AlZr on amorphous ZrO2 with 7 O/nm² between them
functional: ML-r2SCAN
remark: a learned potential made the glass; this method failed a lab check
effective work function: 3.63 eV

Al2O3 with a crystalline PtC overlayer, interfacial oxygen 4.5 nm⁻²
functional: ML-r2SCAN
remark: a learned potential made the glass; this method failed a lab check
effective work function: 5.26 eV

Al2O3 with an Ir3Zr overlayer, interfacial oxygen 2 nm⁻²
functional: ML-r2SCAN
remark: a learned potential made the glass; this method failed a lab check
effective work function: 4.65 eV

SiO2 with a TlZr overlayer
functional: ML-r2SCAN
remark: a learned potential made the glass; this method failed a lab check
effective work function: 3.96 eV

HfSiO4 with a largely disordered CdZr overlayer, interfacial oxygen 4.5 nm⁻²
functional: ML-r2SCAN
remark: a learned potential made the glass; this method failed a lab check
effective work function: 4.02 eV

Al2O3 with a HfIr overlayer, interfacial oxygen 2 nm⁻²
functional: ML-r2SCAN
remark: a learned potential made the glass; this method failed a lab check
effective work function: 4.03 eV

ZrO2 with an AgCr overlayer
functional: ML-r2SCAN
remark: a learned potential made the glass; this method failed a lab check
effective work function: 3.95 eV

HfSiO4 with a largely disordered Tl3Hf overlayer
functional: ML-r2SCAN
remark: a learned potential made the glass; this method failed a lab check
effective work function: 3.95 eV

Al2O3 with a largely disordered PbZn overlayer, interfacial oxygen 2 nm⁻²
functional: ML-r2SCAN
remark: a learned potential made the glass; this method failed a lab check
effective work function: 4.43 eV

ZrO2 with an In3Mn overlayer
functional: ML-r2SCAN
remark: a learned potential made the glass; this method failed a lab check
effective work function: 4.01 eV

RhTa on amorphous HfO2 with 2 O/nm² between them
functional: ML-r2SCAN
remark: a learned potential made the glass; this method failed a lab check
effective work function: 4.14 eV

HfO2 with a SiRe overlayer, interfacial oxygen 4.5 nm⁻²
functional: ML-r2SCAN
remark: a learned potential made the glass; this method failed a lab check
effective work function: 4.25 eV

ZrO2 with a Ta3Ru overlayer
functional: ML-r2SCAN
remark: a learned potential made the glass; this method failed a lab check
effective work function: 3.96 eV

Al2O3 with a Mn3Al overlayer
functional: ML-r2SCAN
remark: a learned potential made the glass; this method failed a lab check
effective work function: 3.90 eV

crystalline Ni3Ru on amorphous Al2O3 with 7 O/nm² between them
functional: ML-r2SCAN
remark: a learned potential made the glass; this method failed a lab check
effective work function: 6.19 eV

ZrO2 with a crystalline Ta3AlN4 overlayer
functional: ML-r2SCAN
remark: a learned potential made the glass; this method failed a lab check
effective work function: 3.93 eV

Al2O3 with a Hf3Au overlayer
functional: ML-r2SCAN
remark: a learned potential made the glass; this method failed a lab check
effective work function: 3.72 eV

crystalline NbRh on amorphous Al2O3 with 7 O/nm² between them
functional: ML-r2SCAN
remark: a learned potential made the glass; this method failed a lab check
effective work function: 4.80 eV

Al2O3 with a crystalline OsW overlayer, interfacial oxygen 4.5 nm⁻²
functional: ML-r2SCAN
remark: a learned potential made the glass; this method failed a lab check
effective work function: 4.97 eV

Al2O3 with a largely disordered W3Ba overlayer
functional: ML-r2SCAN
remark: a learned potential made the glass; this method failed a lab check
effective work function: 3.18 eV

crystalline W3MoC4 on amorphous HfO2
functional: ML-r2SCAN
remark: a learned potential made the glass; this method failed a lab check
effective work function: 4.24 eV

Al2O3 with a Be3Sc overlayer
functional: ML-r2SCAN
remark: a learned potential made the glass; this method failed a lab check
effective work function: 3.48 eV

HfO2 with a CaZr overlayer
functional: ML-r2SCAN
remark: a learned potential made the glass; this method failed a lab check
effective work function: 3.26 eV

ZrO2 with a largely disordered CuHf overlayer
functional: ML-r2SCAN
remark: a learned potential made the glass; this method failed a lab check
effective work function: 3.64 eV

PtTc on amorphous Al2O3
functional: ML-r2SCAN
remark: a learned potential made the glass; this method failed a lab check
effective work function: 4.85 eV

Al2O3 with a Nb3Si overlayer, interfacial oxygen 2 nm⁻²
functional: ML-r2SCAN
remark: a learned potential made the glass; this method failed a lab check
effective work function: 4.05 eV

AlV on amorphous Al2O3 with 4.5 O/nm² between them
functional: ML-r2SCAN
remark: a learned potential made the glass; this method failed a lab check
effective work function: 3.93 eV

ZrO2 with a crystalline Si3In overlayer, interfacial oxygen 2 nm⁻²
functional: ML-r2SCAN
remark: a learned potential made the glass; this method failed a lab check
effective work function: 3.80 eV

ZrO2 with a largely disordered Al3Hf overlayer, interfacial oxygen 7 nm⁻²
functional: ML-r2SCAN
remark: a learned potential made the glass; this method failed a lab check
effective work function: 3.50 eV

crystalline TaWC2 on amorphous ZrO2
functional: ML-r2SCAN
remark: a learned potential made the glass; this method failed a lab check
effective work function: 4.01 eV

HfO2 with a PdCo overlayer
functional: ML-r2SCAN
remark: a learned potential made the glass; this method failed a lab check
effective work function: 4.65 eV

HfSiO4 with a RuMo overlayer
functional: ML-r2SCAN
remark: a learned potential made the glass; this method failed a lab check
effective work function: 4.29 eV